Note: every value here is a machine-learned estimate of the named method's result; none was calculated or measured. Some random noise has been added.

For a monovacancy with one N and three Sn substituted in its first shell in germanium, surrogate HSE06 gives the overall cluster binding energy (all species neutral, positive when more stable than the fully separated parts) as 3.2 eV.
Q: What is the surrogate HSE06 interstitial-to-cluster binding energy for the Au_i defect added to the As2V cluster in Ge (remark: all defects neutral)? A: 3.56 eV.
Estimated trapping energy (energy released when the neutral cluster binds one more neutral interstitial) for the defect in Ge (Fd-3m) made by adding an extra Mo atom between lattice sites to the SV complex (surrogate HSE06): 2.6 eV.
Checked the surrogate HSE06 binding energy (separated minus paired, all defects neutral) for SiGe, ordered as zinc blende (the real alloy is random) containing the Mg_Ge substitutional defect and a single Ge vacancy as nearest neighbours and got 2.5 eV.
Q: What is the surrogate HSE06 neutral-pair binding energy for the 1NN complex of interstitial Pd with the N-on-Ge substitution in SiGe, ordered as zinc blende (the real alloy is random)? A: 1.3 eV.
For a defect pair in SiGe, ordered as zinc blende (the real alloy is random) with Co occupying one Ge site next to the Se-on-Si substitution, the defect binding energy (pair and separate parts all uncharged, positive means bound) at the surrogate HSE06 level of theory is 1.8 eV.
Surrogate HSE06 total binding energy (energy released on assembling the neutral cluster from isolated neutral defects) for the vacancy-centred NZn3V cluster in Ge (Fd-3m): about 3.78 eV.
For a cluster of one In and three Ga substituted next to a vacancy in Si (remark: all defects neutral), the cumulative binding energy at the surrogate HSE06 level of theory is 6.2 eV.
Modelling a single Cu interstitial added to a dopant-vacancy complex of composition SeV in germanium with surrogate HSE06, one finds that the attachment energy (one extra neutral interstitial joining a neutral cluster, positive if bound) is 3.3 eV.
